Estimated by a model fitted to DFT

According to surrogate r²SCAN+rVV10, scandium antimonide (100)/MgRh2O4(100) (remark: this method failed a lab check: work of separation) has an ideal work of separation of 3.16 J m-2.
At the surrogate r²SCAN+rVV10 level, Pm-3m MgAg(100) on I4/mcm Mo5Si3(100) shows an ideal work of separation of 2.64 J m-2.
According to surrogate r²SCAN+rVV10, diyttrium carbide (0001)/Ti2InN(10-10) has an ideal work of separation of 1.36 J m-2.
According to surrogate r²SCAN+rVV10, bismuth(01-12)/Zr2Ni(211) has an ideal work of separation of 2.52 J m-2.
According to surrogate r²SCAN+rVV10, tricalcium tungstate (10-1)/beryllium telluride (110) has an ideal work of separation of 1.59 J m-2.
According to surrogate r²SCAN+rVV10, Mg3Nb6O11(11-20)/cubic copper(I) iodide (110) has an ideal work of separation of 0.75 J m-2.
According to surrogate r²SCAN+rVV10, magnesium oxide (100)/PdP2O6(010) has an ideal work of separation of 0.81 J m-2.
According to surrogate r²SCAN+rVV10, RbLaSe2(0001)/Bi4Te3(10-14) has an ideal work of separation of 0.28 J m-2.
According to surrogate r²SCAN+rVV10, RbTbSe2(10-11)/erbium oxyselenide (0001) has an ideal work of separation of 0.32 J m-2.
According to surrogate r²SCAN+rVV10, niobium gallium carbide (0001)/tin dioxide (100) (remark: this method failed a lab check: work of separation) has an ideal work of separation of 4.35 J m-2.
At the surrogate r²SCAN+rVV10 level, PdCoO2(01-12)/zirconium disilicide (021) shows an ideal work of separation of 2.39 J m-2.
At the surrogate r²SCAN+rVV10 level, Mo3Te4(01-12)/lanthanum copper oxyselenide (102) (remark: this method failed a lab check: work of separation) shows an ideal work of separation of 0.5 J m-2.
According to surrogate r²SCAN+rVV10, Sc3InN(110)/Ta3B2(110) has an ideal work of separation of 3.17 J m-2.
At the surrogate r²SCAN+rVV10 level, LuMg(110)/cubic tantalum nitride (100) shows an ideal work of separation of 2.87 J m-2.
According to surrogate r²SCAN+rVV10, hexagonal cadmium selenide (0001)A/rhombohedral alumina(0001) has an ideal work of separation of 0.61 J m-2.
According to surrogate r²SCAN+rVV10, Ca3Ti2O7(100)/bismuth dioxide (100) has an ideal work of separation of 0.84 J m-2.